Approximate values: calculated results with some random noise added.

The entry for a Mg0.4375Cd0.5625S/Hg0.4375Zn0.5625S0.8125Se0.1875 heterostructure, pseudomorphic on ZnSe(001) records the approximate HSE06 + SOC Ec(Hg0.4375Zn0.5625S0.8125Se0.1875) - Ec(Cd0.5625Mg0.4375S) as -0.77 eV.
When an AlP0.3125As0.6875/Al0.375In0.625P heterostructure, pseudomorphic on GaAs(110) is treated with approximate HSE06 + SOC, the Ec(In0.625Al0.375P) - Ec(AlAs0.6875P0.3125) is -0.09 eV.
Next is a Ga0.5In0.5As/Al0.375In0.625As heterostructure, pseudomorphic on InP(001), where approximate HSE06 + SOC puts the Ec(In0.625Al0.375As) - Ec(In0.5Ga0.5As) at about 0.60 eV.
System: a PbHfO3/BaSn0.5Hf0.5O3 heterostructure, pseudomorphic on LaInO3(001) (remark: this method failed a lab check: barrier for electrons); functional: approximate dielectric-dependent hybrid + SOC; Ec(BaHf0.5Sn0.5O3) - Ec(PbHfO3): about 2.1 eV.
